Estimates, from a fitted model

Columns: ML-estimated shear modulus [GPa]; ML-estimated volume per atom V₀ [Å³ per atom]; ML-estimated formation enthalpy [eV/atom]
neodymium orthoantimonate (NdSbO4) | 63 13.46 -2.66
W0.99Re0.01 | 162 15.82 -0.01
CaNd2B10O19 (C2) | 58 10.23 -3.00
Ta5AsB2 (I4/mcm) | 151 14.04 -0.68
Ca2NaHSe2O7 | 25.1 13.83 -1.97
Ni2HfO4 | 82 10.65 -2.32
CdBMo | 91 13.53 -0.18
Ti3Si0.3Ge0.7C2 | 133 12.18 -0.90